These calculated values have been blurred a little, so none is exact.

For the zinc-carbon pair (Zn$_\text{Ga}$–C$_\text{O}$) in β-Ga$_2$O$_3$, the approximate PBE0 transition level (0/+3) above E$_v$ is 3.10 eV.
If you need the ΔE$_v$ (Mo$_{0.5}$W$_{0.5}$S$_2$ relative to WSSe) for WSSe on Mo0.5W0.5S2 (remark: this method failed a lab check: barrier for holes), approximate r2SCAN+rVV10 with HSE06 band edges gives -0.92 eV.
Method: approximate r2SCAN meta-GGA; property: 3D migration barrier; structure: V$_\text{Ni}$-mediated Mn$_\text{Ni}$ diffusion in orthorhombic NiSi (Pnma); value: about 2.13 eV.
With exchange and correlation described by approximate HSE06 hybrid DFT, the highest solute-jump saddle-point energy E$_{sp}$ for V$_\text{Al}$-mediated Hf$_\text{Al}$ diffusion in θ-Al$_2$O$_3$ (C2/m, q=-2) is 1.54 eV.
For Hf on Al's site next to a vacancy of Al in α-Al2O3 (R-3c) (remark: the host may rearrange around v_Al(+1); v_Al can rearrange into a lower defect), the approximate HSE06 hybrid DFT binding energy ((Hf$_\text{Al}$–V$_\text{Al}$)$^{••}$ from Hf$_\text{Al}^{•}$ + V$_\text{Al}^{•}$, positive = bound) is 0.18 eV.
Next is indium occupying Ge or Si lattice sites at the interface of germanium on (110)-oriented silicon (sheet concentration of 1.59×10¹⁴ atoms/cm²), where approximate r2SCAN meta-GGA puts the ΔE vs. main interface site (Ge site, atomic layer 1 of Ge) at 0.08 eV.
In this work, the ΔE$_c$ (CaTiO$_3$ relative to Na$_2$S) for Pnma CaTiO3(010) on Fm-3m Na2S(111) at the approximate r2SCAN+rVV10 with HSE06 band edges level is about -0.82 eV.
At the approximate r2SCAN meta-GGA level, the lowest calculated energy vs. the NN pair (charge +1, separation 4.94 Å) for the vacancy-nitrogen pair (V$_\text{O}$–N$_\text{O}$) in alpha-SnO (P4/nmm) is 0.43 eV.
The value we adopt for the approximate HSE06 hybrid DFT donor level (0/+1) above E$_v$ of the sulfur-boron pair (S$_\text{C}$–B$_\text{C}$) in diamond (C) is 3.8 eV.
Next is V$_\text{Al}$-mediated Be$_\text{Al}$ diffusion in corundum Al$_2$O$_3$ (R$\bar{3}$c, q=-4) (remark: The guest and the vacancy have formal charges of one sign, so they may repel, and be kept together only by the definition), where approximate r2SCAN meta-GGA puts the E$_m$ in the (0 0 1) plane at 2.2 eV.
Turning to V$_\text{Si}$-mediated Te$_\text{Si}$ diffusion in 4H-SiC (P6$_3$mc, q=+1, unpaired electrons: 1), the approximate HSE06 hybrid DFT E$_m$ in the (0 0 1) plane amounts to about 5.62 eV.
